Compound, Symmetry, System, Theory, Remark, Result
GdCr3O6, Cmmm, (021) surface, ML-RPBE, -, adsorption energy of Cl by RPBE -1.1 eV
monoclinic copper indium telluride (CuIn₅Te₈), "C2, monoclinic", (100) slab, an ML model of the study of adsorption in HSE06 (starting from r2SCAN+rVV10's structures), -, adsorption energy of O by HSE06 2.0 eV
"In₀.₁₂₅Al₀.₅Ga₀.₃₇₅As₀.₂₅Sb₀.₇₅/In₀.₂₅Al₀.₃₁₂₅Ga₀.₄₃₇₅As₀.₂₅Sb₀.₇₅, coherently strained to (001)-oriented Al₀.₈₁₂₅Ga₀.₁₈₇₅Sb", -, -, ML-HSE06 + spin-orbit coupling, this method failed a lab check, hole barrier from the first layer into the second -0.1 eV
a-Ti₀.₆₂Pb₀.₂₄Zr₀.₁₄O₁.₇₆, -, -, ML-r2SCAN with HSE06's shift, a learned potential made the glass; this method failed a lab check, estimated Tauc gap 3.7 eV
La3YTl4Se4S4, R-3m, temperature: 300, ML-DFT-r2SCAN, -, mean lattice thermal conductivity with one isotope of each element at 300 K by the Boltzmann equation in r2SCAN 0.8 W/(m K)
β-AlIn0.25Ga0.75O3/β-Al0.5In0.5GaO3 on β-Al1.25In0.5Ga0.25O3(−201), -, -, an ML model of a dielectric-dependent hybrid + spin-orbit coupling, this method failed a lab check, electron barrier from the first layer into the second -0.5 eV
Ta(110) on SnO(001) (litharge structure), -, -, ML-r2SCAN+rVV10, this method failed a lab check, work of separation 1.7 J/m²
monoclinic ordered Ba₀.₅Sr₀.₅O₂, "P2/m, monoclinic", -, ML-DFT-r2SCAN, -, estimated band gap 3.0 eV
tetragonal SrCu₂SiS₄, "I4̄2m, tetragonal", -, ML-DFT-r2SCAN, -, static dielectric constant 11
"Mg/amorphous Al₂O₃, interfacial oxygen 7 nm⁻²", -, -, ML-DFT-r2SCAN, a learned potential made the glass; this method failed a lab check, effective work function 3.2 eV
Fm-3m YN(100) on P63mc BeO(10-10), -, -, ML-r2SCAN+rVV10 with HSE06 band edges, -, valence offset (film less substrate) 3.5 eV
Ca2GeThO6, P21/c, at 300 K, ML-DFT-r2SCAN, -, isotopically pure lattice thermal conductivity 3.0 W/(m K)